Within ML-HSE06 + SOC, the CdS0.25Se0.375Te0.375/Mg0.125Cd0.875Se heterojunction on CdSe0.75Te0.25(001) (remark: this method failed a lab check) is found to have a valence band lineup (CdS0.25Se0.375Te0.375 measured from Cd0.875Mg0.125Se) of 0.38 eV.
Within ML-HSE06 + SOC, AlAs/In0.5625Al0.0625Ga0.375As on GaAs(001) (remark: this method failed a lab check) is found to have a valence band lineup (AlAs measured from In0.5625Al0.0625Ga0.375As) of -0.72 eV.
the Al0.5In0.5As/Ga0.9375Al0.0625As heterojunction on AlAs(001) was studied in ML-HSE06 + SOC (remark: this method failed a lab check), where its valence band lineup (In0.5Al0.5As measured from Al0.0625Ga0.9375As) equals -0.10 eV.
the In0.0625Al0.9375As0.3125P0.6875/AlP0.125As0.875 heterojunction on Ge(001) was studied in ML-HSE06 + SOC (remark: this method failed a lab check), where its valence band lineup (In0.0625Al0.9375As0.3125P0.6875 measured from AlAs0.875P0.125) equals -0.13 eV.
the Zn0.75Mg0.25O/Al0.9375In0.0625N heterojunction on Al0.1875Ga0.8125N(10−10) was studied in ML-HSE06 + SOC (remark: this method failed a lab check), where its valence band lineup (Mg0.25Zn0.75O measured from In0.0625Al0.9375N) equals 0.49 eV.
Within ML-HSE06 + SOC, the Ga0.375Al0.625As/AlAs heterojunction on GaAs(110) (remark: this method failed a lab check) is found to have a valence band lineup (Al0.625Ga0.375As measured from AlAs) of 0.23 eV.
Within ML-HSE06 + SOC, the GaP0.75As0.25/In0.5625Ga0.4375As0.3125P0.6875 heterojunction on In0.125Ga0.875P(001) (remark: this method failed a lab check) is found to have a valence band lineup (GaAs0.25P0.75 measured from In0.5625Ga0.4375As0.3125P0.6875) of -0.28 eV.
Within ML-HSE06 + SOC, the Hg0.1875Zn0.3125Mg0.5S/Al0.125In0.875P heterojunction on InP(001) (remark: this method failed a lab check) is found to have a valence band lineup (Hg0.1875Zn0.3125Mg0.5S measured from In0.875Al0.125P) of -0.90 eV.
Within ML-HSE06 + SOC, Zn0.5Cd0.5S/Ge on GaAs(001) (remark: this method failed a lab check) is found to have a valence band lineup (Zn0.5Cd0.5S measured from Ge) of -2.00 eV.
the In0.25Al0.125Ga0.625As/Ga0.4375Al0.5625As heterojunction on In0.375Al0.625As(001) was studied in ML-HSE06 + SOC (remark: this method failed a lab check), where its valence band lineup (In0.25Al0.125Ga0.625As measured from Al0.5625Ga0.4375As) equals 0.17 eV.
Sn/Si0.59375Ge0.40625 on Si0.75Ge0.25(001) was studied in ML-HSE06 + SOC (remark: this method failed a lab check), where its valence band lineup (Sn measured from Si0.59375Ge0.40625) equals 0.74 eV.
Within ML-HSE06 + SOC, Hg0.625Zn0.375S0.8125Te0.1875/CdS on Zn0.0625Cd0.9375S(001) (remark: this method failed a lab check) is found to have a valence band lineup (Hg0.625Zn0.375S0.8125Te0.1875 measured from CdS) of 0.78 eV.
the Al0.8125In0.1875Sb/ZnSe heterojunction on InP(001) was studied in ML-HSE06 + SOC (remark: this method failed a lab check), where its valence band lineup (In0.1875Al0.8125Sb measured from ZnSe) equals 1.39 eV.
Within ML-HSE06 + SOC, the InP/MgS0.5625Se0.1875Te0.25 heterojunction on Zn0.3125Mg0.6875Se(001) (remark: this method failed a lab check) is found to have a valence band lineup (InP measured from MgS0.5625Se0.1875Te0.25) of 0.76 eV.
Within ML-HSE06 + SOC, the GaAs/Al0.375Ga0.625As0.0625P0.9375 heterojunction on AlAs0.75P0.25(001) (remark: this method failed a lab check) is found to have a valence band lineup (GaAs measured from Al0.375Ga0.625As0.0625P0.9375) of 0.57 eV.
In0.125Ga0.875As0.125Sb0.875/Al0.0625Ga0.9375Sb on InP(110) was studied in ML-HSE06 + SOC (remark: this method failed a lab check), where its valence band lineup (In0.125Ga0.875As0.125Sb0.875 measured from Al0.0625Ga0.9375Sb) equals -0.02 eV.
the Hg0.125Cd0.875Se0.125Te0.875/Al0.3125Ga0.6875As0.0625Sb0.9375 heterojunction on AlSb(110) was studied in ML-HSE06 + SOC (remark: this method failed a lab check), where its valence band lineup (Hg0.125Cd0.875Se0.125Te0.875 measured from Al0.3125Ga0.6875As0.0625Sb0.9375) equals -0.39 eV.
Within ML-HSE06 + SOC, In0.3125Ga0.6875As0.3125Sb0.6875/AlAs0.0625Sb0.9375 on GaAs(001) (remark: this method failed a lab check) is found to have a valence band lineup (In0.3125Ga0.6875As0.3125Sb0.6875 measured from AlAs0.0625Sb0.9375) of 0.35 eV.
the AlP/Al0.9375Ga0.0625As0.375P0.625 heterojunction on In0.375Al0.625As(001) was studied in ML-HSE06 + SOC (remark: this method failed a lab check), where its valence band lineup (AlP measured from Al0.9375Ga0.0625As0.375P0.625) equals -0.15 eV.
Within ML-HSE06 + SOC, Zn0.1875Cd0.8125Se/Al0.5Ga0.5As0.375Sb0.625 on GaSb(001) (remark: this method failed a lab check) is found to have a valence band lineup (Zn0.1875Cd0.8125Se measured from Al0.5Ga0.5As0.375Sb0.625) of -1.13 eV.
the AlSb0.9375As0.0625/In0.25Al0.3125Ga0.4375Sb heterojunction on InAs0.625P0.375(001) was studied in ML-HSE06 + SOC (remark: this method failed a lab check), where its valence band lineup (AlAs0.0625Sb0.9375 measured from In0.25Al0.3125Ga0.4375Sb) equals -0.45 eV.
Zn0.5Cd0.5S/In0.3125Al0.6875P on ZnSe(001) was studied in ML-HSE06 + SOC (remark: this method failed a lab check), where its valence band lineup (Zn0.5Cd0.5S measured from In0.3125Al0.6875P) equals -0.78 eV.
Within ML-HSE06 + SOC, the GaP0.875As0.125/ZnTe0.1875Se0.8125 heterojunction on In0.125Ga0.875P(001) (remark: this method failed a lab check) is found to have a valence band lineup (GaAs0.125P0.875 measured from ZnSe0.8125Te0.1875) of -0.01 eV.
Si0.5Ge0.5/Si0.96875Sn0.03125 on Si0.5Ge0.5(001) was studied in ML-HSE06 + SOC (remark: this method failed a lab check), where its valence band lineup (Si0.5Ge0.5 measured from Si0.96875Sn0.03125) equals 0.23 eV.